Estimated by a model fitted to DFT

film of cubic Sc<sub>4</sub>C<sub>3</sub>(110) on orthorhombic Gd<sub>3</sub>NbO<sub>7</sub>(100) by ML-r2SCAN+rVV10 => work per unit area to separate the interface into two free surfaces 3.28 J m-2
Pm-3m ZrRu(100) on P6422 TaSi2(10-10) by ML-r2SCAN+rVV10 => work per unit area to separate the interface into two free surfaces 5.23 J m-2
Pm-3m YPt3(110) on R-3m LaSb5O12(10-14) by ML-r2SCAN+rVV10 (remark: this method failed a lab check: work of separation) => work per unit area to separate the interface into two free surfaces 2.43 J m-2
P21/c TaON(100) on Fm-3m SrO(100) by ML-r2SCAN+rVV10 => work per unit area to separate the interface into two free surfaces 1.02 J m-2
film of MAX-phase Ti<sub>2</sub>GaN(0001) on tetragonal SnO(001) by ML-r2SCAN+rVV10 (remark: this method failed a lab check: work of separation) => work per unit area to separate the interface into two free surfaces 1.77 J m-2
film of trigonal Ti<sub>2</sub>O(10-10) on hexagonal GaN(11-20) by ML-r2SCAN+rVV10 (remark: this method failed a lab check: work of separation) => work per unit area to separate the interface into two free surfaces 3.58 J m-2
film of tetragonal Zr<sub>2</sub>Si(211) on B2 PrHg(100) by ML-r2SCAN+rVV10 => work per unit area to separate the interface into two free surfaces 2.43 J m-2
Ga(010) on top of TiO<sub>2</sub>(001) (anatase structure) by ML-r2SCAN+rVV10 (remark: this method failed a lab check: a work of adhesion's change between two substrates) => reversible work per unit area to separate the interface into two free surfaces 0.7 J m-2
Cmcm CaAg(001) on R-3m Sb2Te3(0001) by ML-r2SCAN+rVV10 (remark: this method failed a lab check: work of separation) => work per unit area to separate the interface into two free surfaces 1.46 J m-2
film of cubic Sr<sub>3</sub>SnO(100) on rhombohedral InF<sub>3</sub>(10-14) by ML-r2SCAN+rVV10 (remark: this method failed a lab check: work of separation) => work per unit area to separate the interface into two free surfaces 3.01 J m-2
film of rutile-type RuO<sub>2</sub>(100) on rhombohedral SrCN<sub>2</sub>(01-12) by ML-r2SCAN+rVV10 (remark: this method failed a lab check: work of separation) => work per unit area to separate the interface into two free surfaces 0.93 J m-2
P4/mmm Sr2Nb5O9(001) on P6/mmm YCu5(0001) by ML-r2SCAN+rVV10 => work per unit area to separate the interface into two free surfaces 2.14 J m-2
film of fcc Cu(111) on rhombohedral Ni<sub>3</sub>S<sub>2</sub>(01-12) by ML-r2SCAN+rVV10 => work per unit area to separate the interface into two free surfaces 2.37 J m-2
Cmcm TaB(111) on P42/nmc ZrO2(001) by ML-r2SCAN+rVV10 (remark: this method failed a lab check: work of separation) => work per unit area to separate the interface into two free surfaces 2.42 J m-2
film of fcc Cu(111) on cubic BP(111)B by ML-r2SCAN+rVV10 (remark: this method failed a lab check: work of separation) => work per unit area to separate the interface into two free surfaces 1.97 J m-2
Im-3m Mo(100) on P4/nmm NdOBr(001) by ML-r2SCAN+rVV10 (remark: this method failed a lab check: work of separation) => work per unit area to separate the interface into two free surfaces 0.68 J m-2
film of monoclinic Cu<sub>6</sub>Sn<sub>5</sub>(001) on CsCl-type PrMg(110) by ML-r2SCAN+rVV10 => work per unit area to separate the interface into two free surfaces 2.21 J m-2
film of cubic V<sub>3</sub>Ge(100) on A15 Nb<sub>3</sub>Au(100) by ML-r2SCAN+rVV10 => work per unit area to separate the interface into two free surfaces 4.11 J m-2
film of monoclinic Ni<sub>3</sub>Sn<sub>4</sub>(001) on cubic CsCl(110) by ML-r2SCAN+rVV10 (remark: this method failed a lab check: work of separation) => work per unit area to separate the interface into two free surfaces 0.4 J m-2
film of cubic YP(100) on hexagonal V<sub>2</sub>AlC(0001) by ML-r2SCAN+rVV10 => work per unit area to separate the interface into two free surfaces 2.78 J m-2
P63/mmc Ho(0001) on Cmcm YGe(010) by ML-r2SCAN+rVV10 => work per unit area to separate the interface into two free surfaces 2.41 J m-2
film of face-centered cubic Pt(100) on sulvanite-type Cu<sub>3</sub>TaTe<sub>4</sub>(100) by ML-r2SCAN+rVV10 (remark: this method failed a lab check: work of separation) => work per unit area to separate the interface into two free surfaces 1.82 J m-2
film of tetragonal Nb<sub>3</sub>Si<sub>2</sub>(110) on AlB2-type ThNi<sub>2</sub>(10-10) by ML-r2SCAN+rVV10 => work per unit area to separate the interface into two free surfaces 5.01 J m-2
CuAu(101) on Ti-ended Ti5Si3(10−11) (Mn5Si3 structure) by ML-r2SCAN+rVV10 (remark: this method has passed no lab check, and failed one on pairs that react) => reversible work per unit area to separate the interface into two free surfaces 3.29 J m-2
film of FeB-type TiB(001) on cubic CoCr<sub>2</sub>O<sub>4</sub>(100) by ML-r2SCAN+rVV10 (remark: this method failed a lab check: work of separation) => work per unit area to separate the interface into two free surfaces 4.95 J m-2
film of cubic BAs(111)A on hexagonal MoTe<sub>2</sub>(0001) by ML-r2SCAN+rVV10 => work per unit area to separate the interface into two free surfaces 0.37 J m-2
film of A15 W(100) on tetragonal NbRu(101) by ML-r2SCAN+rVV10 => work per unit area to separate the interface into two free surfaces 5.41 J m-2
film of monoclinic InTaO<sub>4</sub>(110) on rhombohedral NaNO<sub>3</sub>(10-14) by ML-r2SCAN+rVV10 => work per unit area to separate the interface into two free surfaces 0.83 J m-2
Pb(001) on top of TiSi<sub>2</sub>(010) (C54 structure) by ML-r2SCAN+rVV10 (remark: this method has passed no lab check, and failed one on pairs that react) => reversible work per unit area to separate the interface into two free surfaces 1.22 J m-2
film of tetragonal TaRu(101) on hcp Er(10-10) by ML-r2SCAN+rVV10 => work per unit area to separate the interface into two free surfaces 3.41 J m-2
I-42d CdGeAs2(110) on Fddd Ag2SO4(011) by ML-r2SCAN+rVV10 => work per unit area to separate the interface into two free surfaces 0.88 J m-2
film of CsCl-type YbPd(111) on orthorhombic Ni<sub>3</sub>B(001) by ML-r2SCAN+rVV10 => work per unit area to separate the interface into two free surfaces 3.37 J m-2